Estimated by a model fitted to DFT

Compound & Symmetry & Case & Theory & Remark & Result \\
\hline
wurtzite GaN & P63mc & Mn on Ga's site next to N on Ga's site & ML-estimated DFT-HSE06 & shallow levels aren't counted & acceptor ionization energy (1−/0) 2.32 eV \\
alpha-aluminum oxide & - & Sn_Al-V_Al complex & ML-DFT-HSE06 & shallow levels aren't counted & (2−/1−) defect level above the top of the valence band 1.6 eV \\
4H-silicon carbide & P6_3mc & Au_C-Li_i complex & estimated DFT-HSE06 & shallow levels aren't counted & (1+/2+) defect level above the top of the valence band 0.41 eV \\
h-boron nitride & P6_3/mmc & Br_N-C_B complex & ML-estimated DFT-HSE06 & shallow levels aren't counted & (2+/3+) defect level above the top of the valence band 1.3 eV \\
diamond-cubic Ge & Fd-3m & Te on Ge's site next to interstitial Ni & estimated DFT-HSE06 & shallow levels aren't counted & (1+/2+) defect level above the top of the valence band 0.68 eV \\
wurtzite aluminum nitride & - & C_N-Se_N complex & ML-DFT-HSE06 & shallow levels aren't counted & (0/1+) defect level above the top of the valence band 1.4 eV \\
zinc-blende gallium(III) phosphide & - & Cd_Ga-Cu_Ga complex & ML-DFT-HSE06 & shallow levels aren't counted & (3−/2−) defect level above the top of the valence band 1.24 eV \\
wurtzite zinc(II) oxide & - & C_O-Sn_Zn complex & ML-DFT-HSE06 & shallow levels aren't counted & (0/1+) defect level above the top of the valence band 2.33 eV \\
Si2N2O & Cmc21 & B on Si's site next to Sr on Si's site & estimated DFT-HSE06 & shallow levels aren't counted & (3−/2−) defect level above the top of the valence band 3.75 eV \\
diamond (carbon) & - & Cr_i-H_i complex & ML-DFT-HSE06 & shallow levels aren't counted & (0/1+) defect level above the top of the valence band 3.45 eV \\
cubic scandia & - & H_i-Ni_i complex & ML-DFT-HSE06 & shallow levels aren't counted & (1+/2+) defect level above the top of the valence band 3 eV \\
cubic zinc sulphide & - & Be_Zn-C_i complex & ML-estimated DFT-HSE06 & shallow levels aren't counted & (1+/2+) defect level above the top of the valence band 1.08 eV \\
CuAu-I ordered In0.5Ga0.5As & P-4m2 & F_As-Sb_Ga complex, modeled as an ordered alloy & ML-estimated DFT-HSE06 & shallow levels aren't counted & (1+/2+) defect level above the top of the valence band 0.45 eV \\
bixbyite In2O3 & Ia-3 & N on O's site next to interstitial Na & ML-DFT-HSE06 & shallow levels aren't counted & (2+/3+) defect level above the top of the valence band 1.13 eV \\
β-silicon nitride & - & Hf_Si-V_N complex & ML-DFT-HSE06 & shallow levels aren't counted & (3−/2−) defect level above the top of the valence band 5.2 eV \\
m-hafnia & - & In_Hf-La_Hf complex & ML-estimated DFT-HSE06 & shallow levels aren't counted & (0/1+) defect level above the top of the valence band 0.35 eV \\
monoclinic ordered Hf0.5Zr0.5O2 & Pc & I_O-Ta_Hf complex, modeled as an ordered alloy & surrogate DFT-HSE06 & shallow levels aren't counted & (0/1+) defect level above the top of the valence band 4.53 eV \\
ZnTe & F-43m & F on Te's site next to W on Zn's site & estimated DFT-HSE06 & shallow levels aren't counted & (2+/3+) defect level above the top of the valence band 0.13 eV \\
alpha-beryllia & - & Cu_i-Na_i complex & ML-DFT-HSE06 & shallow levels aren't counted & (2+/3+) defect level above the top of the valence band 2.24 eV \\
diamond cubic silicon & - & Ag_Si-Sn_Si complex & estimated DFT-HSE06 & shallow levels aren't counted & acceptor ionization energy (1−/0) 0.77 eV \\
alpha-quartz SiO2 & P3221 & Ga on O's site next to Hf on Si's site & estimated DFT-HSE06 & shallow levels aren't counted & acceptor ionization energy (1−/0) 4.62 eV \\
2H-tungsten diselenide & - & C_Se-S_Se complex & estimated DFT-HSE06 & shallow levels aren't counted & acceptor ionization energy (1−/0) 0.49 eV \\
zircon (ZrSiO4) & - & Al_Si-I_O complex & ML-predicted DFT-HSE06 & shallow levels aren't counted & (2+/4+) defect level above the top of the valence band 0.45 eV \\
alpha-quartz GeO2 & P3121 & Ti on Ge's site next to a vacancy of Ge & estimated DFT-HSE06 & shallow levels aren't counted & (4−/2−) defect level above the top of the valence band 4.72 eV \\
monoclinic ZrO2 & P21/c & Cu on Zr's site next to interstitial O & estimated DFT-HSE06 & shallow levels aren't counted & (0/1+) defect level above the top of the valence band 1.18 eV \\
zinc-blende gallium(III) arsenide & - & O_As-Sc_Ga complex & estimated DFT-HSE06 & shallow levels aren't counted & (1−/1+) defect level above the top of the valence band 0.89 eV \\
molybdenite (molybdenum disulphide) & P6_3/mmc & B_Mo-W_Mo complex & surrogate DFT-HSE06 & shallow levels aren't counted & (2−/1−) defect level above the top of the valence band 0.66 eV \\
A-lanthana & - & F_O-P_O complex & ML-predicted DFT-HSE06 & shallow levels aren't counted & (2+/4+) defect level above the top of the valence band 2.24 eV \\
InGaZnO4 & P2/m & Be on In's site next to interstitial O, an ordered alloy & estimated DFT-HSE06 & shallow levels aren't counted & acceptor ionization energy (1−/0) 1.48 eV \\
beta-gallium(III) oxide & - & Mn_Ga-V_Ga complex & surrogate DFT-HSE06 & shallow levels aren't counted & (4−/3−) defect level above the top of the valence band 3.99 eV \\